formula	symmetry	method	result
rhombohedral MgNi8Sc3	R3m	ML-r2SCAN, quasi-harmonic to first order	mean linear thermal expansion coefficient at 300 K from r2SCAN 11.1 ppm/K
monoclinic Sn2CoMg2	C2/c	ML-r2SCAN	bulk elastic modulus 58 GPa